compound  theory  electron barrier [eV]
Pd(111) on SnO2(110) (rutile structure)  ML-r2SCAN+rVV10 with HSE06 band edges  0.22
CuPd(110) on ZnF2(100) (rutile structure)  ML-r2SCAN+rVV10 with HSE06 band edges  1.66
SrO-terminated SrTiO3(001) (cubic perovskite structure)/Au(001) interface  ML-r2SCAN+rVV10 with HSE06 band edges  1.93
PbF2(111) (fluorite structure)/Pt(001) interface  ML-r2SCAN+rVV10 with HSE06 band edges  3.21
PbWO4(001) (scheelite structure)/K(110) interface  ML-r2SCAN+rVV10 with HSE06 band edges  0.39
Ti-terminated CaTiO3(010) (orthorhombic perovskite structure)/Ru(0001) interface  ML-r2SCAN+rVV10 with HSE06 band edges  0.59
MgSiN2(100) (β-NaFeO2 structure)/Au(001) interface  ML-r2SCAN+rVV10 with HSE06 band edges  3.67
Na2O(111) (antifluorite structure)/K(110) interface  ML-r2SCAN+rVV10 with HSE06 band edges  1.03